Machine-learning estimates, not calculations

Task: estimate the ML-HSE06 result for a nearest-neighbor pair of a K_i interstitial and Ge in place of one Si atom in beta-Si3N4.
Answer: binding energy (positive if they attract) (Ge_Si(-2) + K_i(+1) → Ge_Si–K_i(-1)) 2.03 eV